Crystal; Symmetry; Case; Method; Remark; Result
Bi1 In4 Na1 S8; No. 160; -; ML-r2SCAN+rVV10; -; electron effective mass 0.190 m_e
Al1 Li1 Sb2 Sr1; No. 156; Sb vacancy (VSb); ML-DD-RSH-CAM; further charges may be stable; transition level above valence band (+1/0) 0.64 eV
Y6In7GeTe2S5; I4/mmm; -; ML-DFT-r2SCAN; -; resistivity at 300 K 43.1 μΩ cm
V(110) on NiSi(210) (MnP structure); -; -; ML-r2SCAN+rVV10; this method failed a lab check; work of separation 4.28 J/m²
Sc7In7TeO24; P3; at 300 K; ML-DFT-r2SCAN; -; isotopically pure lattice thermal conductivity 4.7 W/(m K)
Na2 P2 Ti1; No. 58; at 300 K; ML-DFT-r2SCAN; -; isotopically pure lattice thermal conductivity 2.98 W/(m K)
S16 Sr1 Zn15; No. 6; (021) facet, from the bulk band edges; ML-DFT-r2SCAN; -; ionization potential 6.00 eV
P4/mmm PdHg(111) on P-3m1 Pd3P2S8(0001); -; -; ML-r2SCAN+rVV10 with HSE06 band edges; this method failed a lab check; electron barrier 0.46 eV
Lu3 O4; No. 62; O interstitial (O_{i}); ML-DFT-HSE06; further charges may be stable; transition level above valence band (0/-1) 0.50 eV
junction between InAs0.4375P0.5625 and MgSe grown on CdS0.75Te0.25(110); -; -; ML-HSE06 + SOC; this method failed a lab check; hole barrier from the first layer into the second 1.60 eV
As1 Cr1 S4; No. 2; -; ML-r2SCAN+rVV10; without LO-TO splitting; highest zone-center phonon 455 cm-1
GaN (000-1) contacted by HfSi2; -; -; ML-r2SCAN with HSE06 band edges; this method failed a lab check; electron barrier 0.90 eV